At the ML-DFT (r2SCAN) level, the Li–Ra antisite pair in IrRa3LiO6 (C2/c, No. 15) (charge: 0) shows an E_f (close antisite pair) of 2.03 eV. At the ML-DFT (r2SCAN) level, Ni and Si on each other's sites in Ni5Si (P-3m1) (charge: 0) shows an E_f (close antisite pair) of 0.41 eV. According to ML-DFT (r2SCAN), the Al–In antisite pair in In3Al2Sc9Eu (P4/mmm, No. 123) (charge: 0) has an E_f (close antisite pair) of 0.13 eV. At the ML-DFT (r2SCAN) level, C and Mo on each other's sites in MoC (P-6m2) (charge: 0) shows an E_f (close antisite pair) of 14.21 eV.